monolayer MoSe2 on Y(0001) | ML-r2SCAN+rVV10 with HSE06 band edges (remark: this method failed a lab check) | Schottky barrier to the conduction band 0.71 eV
monolayer BiOCl on TiSe2 | ML-r2SCAN+rVV10 with HSE06 band edges (remark: this method failed a lab check) | Schottky barrier to the conduction band 0.79 eV
monolayer BiOBr on VS2 | ML-r2SCAN+rVV10 with HSE06 band edges (remark: this method failed a lab check) | Schottky barrier to the conduction band 0.79 eV
monolayer WSe2/TiSe2 interface | ML-r2SCAN+rVV10 with HSE06 band edges (remark: this method failed a lab check) | Schottky barrier to the conduction band 1.80 eV
monolayer ZrS3/Cu(111) interface | ML-r2SCAN+rVV10 with HSE06 band edges (remark: this method failed a lab check) | Schottky barrier to the conduction band 0.15 eV
monolayer TiS3/W(111) interface | ML-r2SCAN+rVV10 with HSE06 band edges (remark: this method failed a lab check) | Schottky barrier to the conduction band 0.06 eV
monolayer ZrS3 on Ni(100) | ML-r2SCAN+rVV10 with HSE06 band edges (remark: this method failed a lab check) | Schottky barrier to the conduction band 0.21 eV
monolayer GaS/Y(0001) interface | ML-r2SCAN+rVV10 with HSE06 band edges (remark: this method failed a lab check) | Schottky barrier to the conduction band 1.59 eV
monolayer GaSe/NbSe2 interface | ML-r2SCAN+rVV10 with HSE06 band edges (remark: this method failed a lab check) | Schottky barrier to the conduction band 2.16 eV
monolayer MoSi2N4 on Ru(0001) | ML-r2SCAN+rVV10 with HSE06 band edges (remark: this method failed a lab check) | Schottky barrier to the conduction band 0.35 eV
monolayer ZrS3 on IrTe2 | ML-r2SCAN+rVV10 with HSE06 band edges (remark: this method failed a lab check) | Schottky barrier to the conduction band 0.43 eV
monolayer SnSe2/Sn(100) interface | ML-r2SCAN+rVV10 with HSE06 band edges (remark: this method failed a lab check) | Schottky barrier to the conduction band 0.06 eV
monolayer GaS on RhTe2 | ML-r2SCAN+rVV10 with HSE06 band edges (remark: this method failed a lab check) | Schottky barrier to the conduction band 1.34 eV
monolayer MoSSe (S side down)/NiTe2 interface | ML-r2SCAN+rVV10 with HSE06 band edges (remark: this method failed a lab check) | Schottky barrier to the conduction band 0.40 eV
monolayer GaTe on NiSi2(111) | ML-r2SCAN+rVV10 with HSE06 band edges (remark: this method failed a lab check) | Schottky barrier to the conduction band 0.91 eV
monolayer MoSe2/Cd(0001) interface | ML-r2SCAN+rVV10 with HSE06 band edges (remark: this method failed a lab check) | Schottky barrier to the conduction band 0.38 eV